ML estimates (not calculations).

Formula; Space group; Case; Method; Remark; Result
amorphous Si56Al44 oxynitride with 50% N; -; -; ML-r²SCAN with HSE06's shift; "a learned potential made the glass; this method failed a lab check"; estimated Tauc-plot optical bandgap 5.06 eV
In2FeN3; Cmc21; (100) surface; ML-DFT (r2SCAN); -; ionization potential 4.93 eV
(100) Pt3ZnPr surface; I-4m2, tetragonal; -; ML-DFT (r2SCAN); -; work function 4.08 eV
Au; -; dilute limit of Ga doping; ML-DFT (r2SCAN); -; solution energy relative to the elemental solute -0.22 eV
(001) TaNdBa2O6 surface; C2/m, monoclinic; -; an ML model of the study of adsorption in HSE06+D4 (starting from r²SCAN's structures); -; H* adsorption energy ΔE_ads (hybrid DFT, HSE06+D4) 0.30 eV
(10-1) SrHSeBr surface; Pm, monoclinic; -; ML-r²SCAN+rVV10; -; E_surf 0.29 J m⁻²
amorphous Si73Hf23B4 oxynitride with 29% N; -; -; ML-r²SCAN+rVV10; a learned potential made the glass; Young modulus 112 GPa
PdRb2F6; Fm-3m, cubic; S_F center; ML-r²SCAN with HSE06 band edges; further charges may be stable; (0/-) level relative to the valence band maximum 4.40 eV
Cu3IrCa2; R-3m, rhombohedral; -; ML-DFT (r2SCAN); -; bulk elastic modulus 98 GPa
BaLa2ZnSe5; I4/mcm; (102) surface, from the bulk band edges; ML-hybrid DFT (HSE06); -; ionization potential 5.28 eV
glassy Se47As40Ge13; -; -; ML-r²SCAN+rVV10; a learned potential made the glass; mass per unit volume 4.41 g cm⁻³
C9H14TlN3O5; Fmm2; -; ML-hybrid DFT (HSE06); -; estimated VBM–CBM gap 4.53 eV
(10-10) GaI3O9 surface; P63, hexagonal; from the bulk band edges; ML-hybrid DFT (HSE06); -; ionization potential 9.39 eV
CoIrTeO6; P-31c; neutral Ir vacancy, Ir-rich; ML-DFT (r2SCAN); -; energy of formation 3.86 eV
Nd2BC; C2/m, monoclinic; -; ML-r²SCAN+rVV10; 4f levels left out; estimated VBM–CBM gap 0.00 eV
YCu2 deposited on Si(110), with segregated In; -; -; ML-r²SCAN with HSE06 band edges; this method failed a lab check; n-type SBH 0.46 eV